Answer: the room-temperature ML-estimated bulk modulus of BaCo$_4$Fe$_3$ (space group Im$\bar{3}$m) is 97 GPa.